Surrogate-model predictions

hexagonal TaS₂ (0001)/bcc Li (110) stack by ML-predicted r2SCAN+rVV10 -> W_sep 2.6 J/m²
1T'-MoTe₂ (001)/monoclinic TaSe₃ (001) stack by ML-predicted r2SCAN+rVV10 -> W_sep 0.3 J/m²
cubic Mo₃Si (111)/hexagonal NiSb (0001) stack by ML-predicted r2SCAN+rVV10 -> W_sep 4.78 J/m²
1T-PtTe₂ (0001)/cubic CsF (110) stack by ML-predicted r2SCAN+rVV10 (remark: this method failed a lab check: work of separation) -> W_sep 0.23 J/m²
Pnnm CuSe2(101) on P4/nmm PrOCl(001) by ML-predicted r2SCAN+rVV10 (remark: this method failed a lab check: work of separation) -> W_sep 0.29 J/m²
Pa-3 CuS2(110) on Pnma CoB(210) by ML-predicted r2SCAN+rVV10 -> W_sep 1.86 J/m²
trigonal Ag₂F (101̄0)/bcc Mo (111) stack by ML-predicted r2SCAN+rVV10 -> W_sep 2.71 J/m²
cubic DyH₂ (110)/columbite MgNb₂O₆ (100) stack by ML-predicted r2SCAN+rVV10 (remark: this method failed a lab check: work of separation) -> W_sep 1.62 J/m²